Rough figures, taken from calculations and perturbed at random

approximate HSE06 gives the complex formed by Hf-site Mg and Hf-site Sr (MgHf–SrHf) in ferroelectric orthorhombic HfO$_{2}$ a binding energy (positive if they attract) (Mg_Hf(-2) + Sr_Hf(-2) → Mg_Hf–Sr_Hf(-4)) of -0.68 eV.